{"compound": "Lu2W3O12", "space_group": "R-3c", "method": "ML-r²SCAN", "bulk modulus B0 [GPa]": 41.8}
{"compound": "trigonal CrTiO₂N", "space_group": "P321, trigonal", "method": "ML-r²SCAN", "Tr(κL)/3 of the isotopically pure material at room temperature (BTE, r2SCAN functional) [W/(m·K)]": 16.9}
{"compound": "V5Fe4P4", "space_group": "I4/m", "method": "ML-r²SCAN", "unscreened plasma frequency [eV]": 1.95}
{"compound": "triclinic Sn₂Ge₂O₇", "space_group": "P1̄, triclinic", "method": "ML-r2SCAN+U", "remark": "without LO-TO splitting", "highest Γ-point phonon frequency [cm^-1]": 900}
{"compound": "monoclinic C₄F₄Ag₂O₄S", "space_group": "P2₁/c, monoclinic", "method": "ML-r2SCAN+rVV10", "hole effective mass mp* [m_0]": 4.9}
{"compound": "O in the Mo matrix (T = 750 K)", "method": "ML-r²SCAN", "ΔG_seg at grain boundaries [eV]": -2.65}
{"compound": "triclinic ordered Sc₀.₅In₀.₂₅Ga₀.₂₅N", "space_group": "P1, triclinic", "system": "at 300 kelvin", "method": "ML-r²SCAN", "kL (no isotope scattering) [W/(m·K)]": 29.1}
{"compound": "a-MgO-Al₂O₃-Ta₂O₅-SiO₂ (molar ratio 66.2:14.4:10.6:8.8)", "method": "ML-HSE", "remark": "a learned potential made the glass", "estimated energy gap including band tails [eV]": 5.10}
{"compound": "a-La₀.₆₃Si₀.₂₈Al₀.₀₉O₁.₄₅N₀.₁₃", "method": "ML-r²SCAN", "remark": "a learned potential made the glass", "energy of formation per atom [eV atom⁻¹]": -3.30}
{"compound": "orthorhombic Be₃Se₂S(100) slab", "space_group": "Cmc2₁, orthorhombic", "method": "ML-r2SCAN+rVV10", "E_vac − E_VBM [eV]": 6.64}
{"compound": "Au", "space_group": "Fm-3m", "system": "dilute Al solute", "method": "ML-r²SCAN", "enthalpy of dissolution of the solute from its elemental form [eV]": -0.82}
{"compound": "monoclinic ZnInGaAsPS", "space_group": "Cm, monoclinic", "system": "S vacancy", "method": "ML-r2SCAN+rVV10 with HSE06 band edges", "remark": "further charges may be stable", "(1-/0) CTL above the VBM [eV]": 1.30}
{"compound": "tetragonal V₄Ni₅Sb₅", "space_group": "I4̄, tetragonal", "method": "ML-HSE", "estimated Eg [eV]": 0.31}
{"compound": "a-As₂₀Si₈₀", "method": "ML-r2SCAN+D3", "remark": "a learned potential made the glass", "energy of formation per atom [eV atom⁻¹]": -0.40}
{"compound": "trigonal AlRh₂Co₃(101̄4) slab", "space_group": "P3̄m1, trigonal", "method": "ML-r²SCAN", "γ_surf [J/m²]": 2.22}
{"compound": "orthorhombic Ca₄AsNS", "space_group": "Cmcm, orthorhombic", "system": "neutral N vacancy, N-rich conditions", "method": "ML-r2SCAN+rVV10", "E_f [eV]": 3.45}